Estimates, from a fitted model

Table. ML-estimated energy gap [eV].
Ba2P0.6As1.4O7 5.1
Cd4 Ge4 K10 S17 3.1
ordered BaTe0.5S1.5 (Pnma) 2.2
CuGaS0.4Se1.6 1.8
Sm0.7Eu1.3O3 4.0
Cu2HgCl4 2.5
F1 N1 Pt1 1.6
DyCl0.99Br0.01O 5.7